Machine-learning estimates, not calculations

monoclinic HfO2, K atom at an interstitial site paired with an extra, interstitial Li atom by estimated HSE06 -> binding energy (positive if they attract) (K_i(+1) + Li_i(+1) → K_i–Li_i(+2)) -0.08 eV